Estimates, from a fitted model

# ML-estimated static relative permittivity; ML-estimated volume per atom [Å³]; ML-estimated Debye temperature [K]
Ca0.31Sr0.69MnO3: 39.3 11.1 552
ErScO3: 23.4 12.2 512
ZnTi2PbO6: 69 12.1 362
P63mc Al0.94B0.06N: 9.7 10.2 952
Ca3SmRhO6: 13.9 13.0 462
BaGe2ZnO6: 9.7 14.1 373
Sb2Te5: 94 33 152
orthorhombic HoYO3 (Pnma): 20.7 13.9 456